compound; functional; remark; valence offset (film less substrate) [eV]
Fm-3m NaH(100) on P212121 BaSiO3(001); ML-r²SCAN+rVV10 with HSE06 band edges; -; 1.86
P63/mmc YCuO2(11-22) on Fd-3m Si(100), fit 2; ML-r²SCAN+rVV10 with HSE06 band edges; -; -1.62
Cmcm Ca3VN3(001) on Fm-3m PbSe(110); ML-r²SCAN+rVV10 with HSE06 band edges; -; -0.25
AlN (10-10)/Si (100) heterointerface; ML-r²SCAN+rVV10 with HSE06 band edges; -; -2.84
c-BN (100)/AgAlS2 (101) heterointerface; ML-r²SCAN+rVV10 with HSE06 band edges; -; -0.81
Ag3PO4 (110)/SiB3 (010) heterointerface; ML-r²SCAN+rVV10 with HSE06 band edges; -; -0.56
La2O2Se (0001)/La2Zr2O7 (110) heterointerface; ML-r²SCAN+rVV10 with HSE06 band edges; -; 1.99
ZrCoBi (110)/As2Se3 (010) heterointerface; ML-r²SCAN+rVV10 with HSE06 band edges; -; 0.41
BiOCl (001)/NaF (100) heterointerface; ML-r²SCAN+rVV10 with HSE06 band edges; -; 0.30
Sr3SiO (001)/tetragonal BaTiO3 (110) heterointerface; ML-r²SCAN+rVV10 with HSE06 band edges; -; 3.46
P-43m Cu3NbSe4(110) on Fm-3m K2O(110); ML-r²SCAN+rVV10 with HSE06 band edges; -; -0.35
TiO2 (100) (P4_2/mnm)/CdSnP2 (100) heterointerface; ML-r²SCAN+rVV10 with HSE06 band edges; -; -2.36
Bi12GeO20 (100)/Cu2O (111) heterointerface; ML-r²SCAN+rVV10 with HSE06 band edges; -; -1.70
SrZrN2 (10-14)/Cu2O (110) heterointerface; ML-r²SCAN+rVV10 with HSE06 band edges; -; 0.25
Immm Li2PdO2(001) on R-3m NaYS2(0001); ML-r²SCAN+rVV10 with HSE06 band edges; -; 0.30
InGaSb2 (001) [zincblende (100)]/Ba2ZrO4 (001) heterointerface; ML-r²SCAN+rVV10 with HSE06 band edges; -; 3.27
RbAlF4 (100)/KPrS2 (0001) heterointerface; ML-r²SCAN+rVV10 with HSE06 band edges; 4f levels left out; -5.34
KMgF3 (110)/cubic ZrO2 (110) heterointerface; ML-r²SCAN+rVV10 with HSE06 band edges; -; -3.38
SiB3 (100)/Cs2P3 (001) heterointerface; ML-r²SCAN+rVV10 with HSE06 band edges; -; -1.10
LiNbO3 (11-20)/triclinic HfZrO4 (001) [baddeleyite (001)] heterointerface; ML-r²SCAN+rVV10 with HSE06 band edges; -; -0.52
CuCl (111)A/GaAs (111)A heterointerface, fit 3; ML-r²SCAN+rVV10 with HSE06 band edges; -; -0.63
tetragonal HfO2 (001)/rhombohedral InSe (0001) heterointerface, fit 2; ML-r²SCAN+rVV10 with HSE06 band edges; -; -3.14
P-3m1 Nd2O2S(01-11) on R-3m B(11-20), fit 2; ML-r²SCAN+rVV10 with HSE06 band edges; 4f levels left out; -2.97
RbMnF3 (111)/CuGaS2 (110) heterointerface; ML-r²SCAN+rVV10 with HSE06 band edges; -; -1.45
P63/mmc MoSe2(0001) on F-43m CdS(110); ML-r²SCAN+rVV10 with HSE06 band edges; -; 1.14
SrMg2As2 (0001)/CdSc2O4 (100) (Fd-3m) heterointerface; ML-r²SCAN+rVV10 with HSE06 band edges; -; 2.76
Zn3P2 (100)/ZrOS (110) heterointerface; ML-r²SCAN+rVV10 with HSE06 band edges; -; 2.18
rhombohedral Ga2O3 (10-11)/InF3 (01-12) heterointerface, fit 2; ML-r²SCAN+rVV10 with HSE06 band edges; -; 1.83
I-43m Li3NbO4(110) on P4mm BaTiO3(100); ML-r²SCAN+rVV10 with HSE06 band edges; -; -0.58
Pnma SrGd2O4(001) on 4H SiC(11-20); ML-r²SCAN+rVV10 with HSE06 band edges; 4f levels left out; -2.22
Ag2BaSnS4 (010)/RbLaO2 (0001) heterointerface; ML-r²SCAN+rVV10 with HSE06 band edges; -; -0.73
cubic HfO2 (111)/Ag2O3 (010) heterointerface; ML-r²SCAN+rVV10 with HSE06 band edges; -; -0.04